## RhCo<sub>3</sub>Ge (R-3m, No. 166), (11-20) surface plane
ML-r²SCAN results
E<sub>vac</sub> − E<sub>F</sub>: 4.76 eV